# Output of a DFT surrogate for possibly hypothetical materials (not calculations)

Os2AlNa3Si2O12(102) surface (No. 142) by ML-r2SCAN -> ionization potential 4.9 eV
amorphous indium gallium tin oxide (In0.45Ga0.39Sn0.16O1.58) by ML-r2SCAN+rVV10 (remark: a learned potential made the glass) -> energy of formation ΔE_f -1.9 eV/atom